Machine-learning estimates, not calculations

[ML-estimated HSE06] MgO in Fm-3m, complex of substitutional Cl on the O site and Al substituting for Mg at nearest-neighbour separation: binding energy of the neutral pair = 0.34 eV
[estimated HSE06] diamond, Cu interstitial paired with a H atom at an interstitial site: pair binding energy for a Fermi level at mid-gap = 1.73 eV
[ML-predicted HSE06] A-type La2O3, nearest-neighbor pair of a tungsten atom occupying a lanthanum site and substitutional tin on the lanthanum sublattice: binding energy for Sn_La(-3) + W_La(-3) → Sn_La–W_La(-6) = -0.18 eV
[ML-predicted HSE06] monoclinic ZrO2 in P21/c, first-neighbour pair formed by one Fe atom in place of a host Zr atom and the W-on-Zr substitution: complex binding energy for total charge +2 = 0.2 eV
[ML-predicted HSE06] SiGe, ordered as zinc blende (the real alloy is random), Be_Si-K_Si complex: binding energy (positive if they attract) (Fermi level at the conduction band's bottom) = -0.39 eV
[estimated HSE06] wurtzite GaN, La on the Ga sublattice immediately neighbouring one Ga atom in an interstitial position: energy lowering upon pairing, La_Ga(0) + Ga_i(+1) → La_Ga–Ga_i(+1) = 0.46 eV
[surrogate HSE06] cuprite Cu2O, single F interstitial with a single La atom replacing Cu as its nearest neighbour: binding energy associated with La_Cu(+2) + F_i(-1) → La_Cu–F_i(+1) = 1.56 eV
[surrogate HSE06] rutile GeO2, substitutional As on the Ge site as a nearest neighbour of the C-on-O substitution: binding energy of the pair in charge state -1 = 1.83 eV
[surrogate HSE06] rutile SnO2, Ti on the Sn sublattice directly beside Ta on the Sn sublattice: binding energy (positive if they attract) (Fermi level at the valence band's top) = -0.11 eV
[surrogate HSE06] corundum (Al2O3), Cl on the O sublattice directly beside the N interstitial: binding energy associated with Cl_O(+1) + N_i(+3) → Cl_O–N_i(+4) = -0.63 eV
[ML-predicted HSE06] β-Ga2O3, nearest-neighbour pair of an interstitial F atom and an interstitial Ga atom: binding energy at E_F = mid-gap = 1.74 eV
[surrogate HSE06] polar orthorhombic HfO2, substitutional Sn on the Hf site and Sr substituting for Hf side by side: binding energy (positive if they attract) (between neutral defects) = 0.42 eV